Machine-learning estimates, not calculations

* monoclinic HfO2 (P21/c), K_Hf-Co_i complex: surrogate HSE06 (remark: shallow levels aren't counted) energy of the +2/+1 transition above the valence band top 1.02 eV